Estimates, from a fitted model

compound | ML-estimated lattice contribution to the thermal conductivity [W/(m K)]
LiTi2Sb3 (P-4m2, no. 115), 3.60
Na3Bi0.1Sb0.9, 0.86
Rb2MnBi2S5, 0.97
LaLiBi2 (P4/nmm, no. 129), 1.97
GdGeBi3Te7 (P-3m1, no. 164), 0.56
TbCa3As3, 2.02
SrFe10P6, 5.6
Ba0.94CoRh3Sb12.07, 2.18
Ba2ErTeO6 (P21/c, no. 14), 3.09
La0.89Fe3.75Ru0.25Sb12.02, 1.43
AgSe, 0.62
CaHfSe3, 1.73
CuGeOSe (P4/nmm), 2.30
Ca0.98Ti0.1Fe3.9Sb12.08, 1.52
SbBi4Se7, 0.80
NdAgO2, 9.2
Tl2Ga0.06Ge0.94Se3, 0.319
Mn4Ni2Sn3, 2.84
CsTbCuS3, 1.59
ErCoAs, 4.63
PtBS, 30.2
CaAg4Sb2, 0.63
Ba5In2Sb6, 0.72
FeSn0.88Ge0.12, 3.38